## Pd(111) on LaInO3(010) (orthorhombic perovskite structure)
ML-r2SCAN+rVV10 results
remark: this method failed a lab check
work of adhesion (limited to the metal's work of cohesion): 2.03 J/m2

## CuZn (110)/α-MoB-structured WB (112) stack
ML-r2SCAN+rVV10 results
remark: this method failed a lab check
work of adhesion (limited to the metal's work of cohesion): 3.15 J/m2